rhombohedral GaRh3Si7 [R-3c, #167], Rh_Si–Si_Rh double antisite, charge: 0 | ML-r2SCAN | energy to exchange two nearby atoms: 2.21 eV
orthorhombic Cu3Fe2O7 [Cmc21, #36], Cu_Fe–Fe_Cu double antisite, charge: 0 | ML-r²SCAN+U | energy to exchange two nearby atoms: 0.13 eV
rhombohedral MgMn3CrSe8 [R-3m, #166], Cr_Mn–Mn_Cr double antisite, charge: 0 | ML-r2SCAN | energy to exchange two nearby atoms: 0.12 eV
cubic SmY3O6 [Ia-3, #206], Y_Sm–Sm_Y double antisite, charge: 0 | ML-r2SCAN | energy to exchange two nearby atoms: -0.07 eV